IrPtO$_4$ [P$\bar{6}$m2, no. 187] was studied in ML-r2SCAN, where its bulk modulus equals 222 GPa. ErAl$_3$Ge$_3$ [R$\bar{3}$] was studied in ML-r2SCAN, where its bulk modulus equals 69 GPa. Sc$_2$Ag$_2$GeS$_6$ [C2/m, no. 12] was studied in ML-r2SCAN, where its bulk modulus equals 34 GPa. CuGe$_2$ [Cmce, no. 64] was studied in ML-r2SCAN, where its bulk modulus equals 91 GPa. Within ML-r2SCAN, Ga$_9$Sc$_{12}$Zr$_2$Ge$_{17}$ [P$\bar{3}$1m, no. 162] is found to have a bulk modulus of 86 GPa. Within ML-r2SCAN, Zn$_3$InPt$_2$Ba$_2$ [P3m1, no. 156] is found to have a bulk modulus of 53 GPa. Within ML-r2SCAN, SiPdCuAg [F$\bar{4}$3m, no. 216] is found to have a bulk modulus of 151 GPa. Cr$_3$VNb$_{12}$O$_{32}$ [Pm, no. 6] was studied in ML-r2SCAN, where its bulk modulus equals 164 GPa. BaWON2 [C2221] was studied in ML-r2SCAN, where its bulk modulus equals 130 GPa. Ti$_{15}$Fe$_5$Ni$_{16}$PPd$_3$ [R$\bar{3}$m, no. 166] was studied in ML-r2SCAN, where its bulk modulus equals 168 GPa. Within ML-r2SCAN, Ta$_3$AsSe [I4mm, no. 107] is found to have a bulk modulus of 97 GPa. CoGa$_5$P$_6$O$_{24}$ [R3, no. 146] was studied in ML-r2SCAN+U, where its bulk modulus equals 137 GPa. Zn2SnAg9 [P4/mmm] was studied in ML-r2SCAN, where its bulk modulus equals 97 GPa. Within ML-r2SCAN, ScHf3Ni4 [Pmmm] is found to have a bulk modulus of 144 GPa. Mn$_2$Ge$_3$O$_8$ [C2/m, no. 12] was studied in ML-r2SCAN+U, where its bulk modulus equals 153 GPa. V$_2$Mg$_9$O$_{12}$ [C2/m, no. 12] was studied in ML-r2SCAN+U, where its bulk modulus equals 169 GPa. Within ML-r2SCAN+rVV10, HfZnCu$_2$S$_4$ [I$\bar{4}$2m, no. 121] is found to have a bulk modulus of 80 GPa. CrCuTe$_4$ [C2/m, no. 12] was studied in ML-r2SCAN+rVV10, where its bulk modulus equals 37 GPa. NbPtZr$_2$ [P2$_1$/m, no. 11] was studied in ML-r2SCAN, where its bulk modulus equals 148 GPa. Within ML-r2SCAN, Ta4GaZn [P4/mcc] is found to have a bulk modulus of 202 GPa. Within ML-r2SCAN, Al$_4$Cu$_3$Si$_4$ [Ibam, no. 72] is found to have a bulk modulus of 104 GPa. Within ML-r2SCAN, Nb$_2$Ca$_2$S$_7$ [Fd$\bar{3}$m, no. 227] is found to have a bulk modulus of 72 GPa. WB [Cmcm, no. 63] was studied in ML-r2SCAN, where its bulk modulus equals 329 GPa. Ga3Ni8B4Pd9 [Cm] was studied in ML-r2SCAN, where its bulk modulus equals 197 GPa. V$_4$ZrTa$_2$Si$_4$ [Immm, no. 71] was studied in ML-r2SCAN, where its bulk modulus equals 196 GPa. Ba4TaAs4 [P42/nmc] was studied in ML-r2SCAN+rVV10, where its bulk modulus equals 40 GPa. Within ML-r2SCAN, SiIr2MgC [P4/mmm] is found to have a bulk modulus of 217 GPa. Within ML-r2SCAN, CuNiAs [Pnma, no. 62] is found to have a bulk modulus of 137 GPa. Within ML-r2SCAN+rVV10, As2Te [C2/m] is found to have a bulk modulus of 34 GPa. Within ML-r2SCAN, Pt$_5$NiSi [P4/mmm, no. 123] is found to have a bulk modulus of 235 GPa. Within ML-r2SCAN+rVV10, Cd$_3$MnTe$_4$ [Amm2, no. 38] is found to have a bulk modulus of 41 GPa. Fe$_3$Cd$_2$Ca$_6$Sr$_6$N$_8$ [P2$_1$/m, no. 11] was studied in ML-r2SCAN, where its bulk modulus equals 51 GPa.